Machine-learning estimates, not calculations

{"compound": "α-Al2O3", "system": "Al_O-F_i pair", "method": "ML-HSE06", "remark": "shallow levels aren't counted", "thermodynamic -1/-2 level above the valence band [eV]": 5.39}
{"compound": "HfZrO4", "space_group": "Pc", "system": "Si on the Hf sublattice in the first coordination shell of S at a site normally held by O, an ordered alloy", "method": "ML-HSE06", "pair binding energy (S_O(+4) + Si_Hf(0) → S_O–Si_Hf(+4)) [eV]": 2.93}
{"compound": "α-quartz SiO2", "system": "Cd on Si's site next to Zr on Si's site", "method": "surrogate HSE06", "binding energy in the neutral charge state [eV]": 0.88}
{"compound": "InGaZnO4", "space_group": "P2/m", "system": "B on the In site next to an extra, interstitial Li atom, an ordered alloy", "method": "estimated HSE06", "remark": "shallow levels aren't counted", "+2/+1 charge-state transition energy above the VBM [eV]": 0.09}
{"compound": "ZnS", "space_group": "F-43m", "system": "interstitial F diffusion, zinc-blende, charge -1", "method": "estimated HSE06", "diffusion barrier [eV]": 1.16}
{"compound": "bixbyite Sc2O3", "system": "Cl substituting for O as a nearest neighbour of the Lu_Sc substitutional defect", "method": "estimated HSE06", "remark": "shallow levels aren't counted", "thermodynamic +3/+1 level above the valence band [eV]": 0.33}
{"compound": "monoclinic HfO2", "system": "N on the O site paired with P substituting for O", "method": "estimated HSE06", "stabilization energy of the pair in N_O(+3) + P_O(+5) → N_O–P_O(+8) [eV]": 0.51}
{"compound": "rutile TiO2", "space_group": "P42/mnm", "system": "interstitial Cr next to interstitial vanadium (V, which isn't a vacancy)", "method": "ML-predicted HSE06 hybrid DFT", "pairing energy for Crᵢ (q = +2) + vanadiumᵢ (q = +3) -> (Crᵢ-vanadiumᵢ) (q = +5) (positive means attraction) [eV]": 0.09}
{"compound": "h-BN", "space_group": "P63/mmc", "system": "Sr on B's site next to interstitial vanadium (V, which isn't a vacancy)", "method": "surrogate HSE", "pair binding energy ((Sr_{B}–vanadium_{i}) (q = -1) formed from Sr_{B} (q = -1) + vanadium_{i} (q = 0), isolated defects minus complex) [eV]": 2.73}
{"compound": "hexagonal La2O3", "space_group": "P-3m1", "system": "Li_La-Zr_La complex", "method": "ML-HSE06", "remark": "shallow levels aren't counted", "+2/+1 thermodynamic level (from VBM) [eV]": 0.41}
{"compound": "4H-SiC", "system": "interstitial hydrogen beside a germanium atom occupying a silicon site", "method": "surrogate HSE06", "remark": "shallow levels aren't counted", "transition level above valence band (+1/-1) [eV]": 1.85}
{"compound": "rock-salt MgO", "system": "complex of calcium replacing a magnesium atom and a carbon interstitial", "method": "ML-estimated HSE06", "remark": "shallow levels aren't counted", "thermodynamic +2/+1 level above the valence band [eV]": 2.38}
{"compound": "monoclinic ZrO2", "system": "nearest-neighbor pair of a vacancy on the Zr site and N replacing an O atom", "method": "ML-predicted HSE06", "binding energy (positive if they attract) (Fermi level at mid-gap) [eV]": 0.99}
{"compound": "monoclinic Ga2O3", "system": "Li at a Ga site paired with Sc substituting for Ga", "method": "ML-predicted HSE06", "remark": "shallow levels aren't counted", "ε(0/-1) − E_V [eV]": 1.37}
{"compound": "Au", "space_group": "Fm-3m", "system": "diffusing F interstitials, fcc", "method": "ML-estimated r2SCAN", "migration enthalpy [eV]": 0.31}
{"compound": "SnO2", "space_group": "P42/mnm", "system": "Te migration by the vacancy mechanism, rutile, on O's site, paired with a vacancy of O, charge 0", "method": "estimated HSE06", "hopping barrier for long-range diffusion [eV]": 3.41}
{"compound": "C", "space_group": "Fd-3m", "system": "Cr migration by the interstitial mechanism, diamond-cubic, charge +1", "method": "ML-predicted r2SCAN", "migration enthalpy [eV]": 2.01}
{"compound": "wurtzite GaN", "system": "P on the N sublattice adjacent to the Cu-on-Ga substitution", "method": "ML-predicted HSE06", "binding energy for all-neutral constituents [eV]": 1.33}
{"compound": "rutile GeO2", "space_group": "P42/mnm", "system": "C at an O site next to N in place of one O atom", "method": "ML-HSE06", "pair binding energy (C_O(-2) + N_O(-1) → C_O–N_O(-3)) [eV]": -0.5}
{"compound": "β-Si3N4", "system": "Ge on the Si site next to a Mn atom at an interstitial site", "method": "ML-estimated HSE06", "binding energy associated with Ge_Si(0) + Mn_i(+2) → Ge_Si–Mn_i(+2) [eV]": 0.13}
{"compound": "CaF2", "space_group": "Fm-3m", "system": "1NN complex of a vacancy left by a missing Ca atom with a single Ag atom replacing Ca", "method": "surrogate HSE06", "remark": "shallow levels aren't counted", "thermodynamic charge transition level (0/-1) from the valence band [eV]": 1.61}
{"compound": "zinc-blende GaAs", "space_group": "F-43m", "system": "nearest-neighbor pair of W replacing a Ga atom and substitutional Na on the Ga sublattice", "method": "ML-HSE06", "remark": "shallow levels aren't counted", "ε(+1/0) − E_V [eV]": 0.5}
{"compound": "diamond-cubic Ge", "space_group": "Fd-3m", "system": "complex of P on the Ge site and a Zn atom occupying a Ge site", "method": "ML-estimated HSE06", "binding energy of the pair in charge state -1 [eV]": 0.9}
{"compound": "wurtzite BeO", "space_group": "P63mc", "system": "Li in place of one Be atom paired with a Zr_Be substitution", "method": "ML-estimated HSE06", "remark": "shallow levels aren't counted", "+1/0 level, VBM-referenced [eV]": 6.5}
{"compound": "2H-MoS2", "system": "Si on S's site next to W on Mo's site", "method": "ML-predicted HSE06", "remark": "shallow levels aren't counted", "transition level below conduction band (0/-1) [eV]": 0.67}
{"compound": "wurtzite AlN", "space_group": "P63mc", "system": "complex of Ca substituting for Al and La substituting for Al at nearest-neighbour separation", "method": "estimated HSE06", "binding energy for all-neutral constituents [eV]": 0.2}
{"compound": "Cu2O", "space_group": "Pn-3m", "system": "complex of a Cl_O substitution and a cobalt atom at an interstitial site", "method": "ML-HSE06", "remark": "shallow levels aren't counted", "transition level above valence band (+2/+1) [eV]": 0.35}
{"compound": "silicon", "system": "ruthenium at a silicon site paired with a carbon interstitial", "method": "estimated HSE06", "binding energy (positive if they attract) (Fermi level at the conduction band's bottom) [eV]": 1.72}
{"compound": "Si2N2O", "space_group": "Cmc21", "system": "migration of interstitial Hf, orthorhombic, charge +1", "method": "estimated HSE06", "kinetic barrier to long-range diffusion [eV]": 1.09}
{"compound": "BAs", "space_group": "F-43m", "system": "Te atom at an interstitial site carrying total charge +2, zinc-blende", "method": "surrogate r2SCAN", "long-range migration barrier [eV]": 2.44}